Surrogate-model predictions for real and hypothetical materials (not simulated directly)

ML-r²SCAN+rVV10 predicts that the hexagonal InN(112̄0)/tetragonal SrHCl(001) interface (remark: this method failed a lab check) has an interfacial work of separation of 0.59 J/m2. ML-r²SCAN+rVV10 predicts that the tetragonal MoO₂(001)/hexagonal Hf(0001) interface (remark: this method failed a lab check) has an interfacial work of separation of 4.51 J/m2. ML-r²SCAN+rVV10 predicts that Pm-3m NiAl(111) on I-42d ZnSnSb2(100) (remark: this method failed a lab check) has an interfacial work of separation of 2.14 J/m2. ML-r²SCAN+rVV10 predicts that the tetragonal NbAs(001)/HoPSe(001) (Pnma) interface (remark: this method failed a lab check) has an interfacial work of separation of 2.39 J/m2. ML-r²SCAN+rVV10 gives the antifluorite Na₂O(110)/hexagonal Ru(0001) interface, fit 2 (remark: this method failed a lab check) an interfacial work of separation of 1.53 J/m2. ML-r²SCAN+rVV10 gives the cubic Nb₃Al₂C(110)/cubic TaN(100) interface (remark: this method failed a lab check) an interfacial work of separation of 2.95 J/m2. ML-r²SCAN+rVV10 predicts that the cubic MgSe(100)/C-type Lu₂Si₂O₇(110) interface (remark: this method failed a lab check) has an interfacial work of separation of 0.82 J/m2. ML-r²SCAN+rVV10 predicts that P42/mnm MgH2(100) on F-43m ZnSe(110) (remark: this method failed a lab check) has an interfacial work of separation of 0.64 J/m2. ML-r²SCAN+rVV10 predicts that the body-centered cubic Li(111)/orthorhombic GeAsSe(001) interface (remark: this method failed a lab check) has an interfacial work of separation of 1.72 J/m2. ML-r²SCAN+rVV10 predicts that I4/mcm W2B(211) on Fm-3m TaN(100) (remark: this method failed a lab check) has an interfacial work of separation of 3.75 J/m2. ML-r²SCAN+rVV10 predicts that F-43m AlAs(100) on Fm-3m CaO(100) (remark: this method failed a lab check) has an interfacial work of separation of 1.18 J/m2. ML-r²SCAN+rVV10 predicts that Fm-3m PbS(100) on I4/mcm SrS2(112) (remark: this method failed a lab check) has an interfacial work of separation of 0.65 J/m2. ML-r²SCAN+rVV10 gives the L-Mg₂NF(001)/tetragonal CuGaS₂(110) interface (remark: this method failed a lab check) an interfacial work of separation of 0.81 J/m2. ML-r²SCAN+rVV10 gives the cubic BaZrO₃(110)/rutile-type IrO₂(100) interface (remark: this method failed a lab check) an interfacial work of separation of 2.40 J/m2. ML-r²SCAN+rVV10 predicts that the hexagonal Si₃N₄(101̄0)/trigonal Pr₂O₂S(0001) interface, fit 3 (remark: this method failed a lab check) has an interfacial work of separation of 2.30 J/m2. ML-r²SCAN+rVV10 gives the trigonal BaMg₂Sb₂(0001)/cubic SrThO₃(110) interface (remark: this method failed a lab check) an interfacial work of separation of 1.17 J/m2.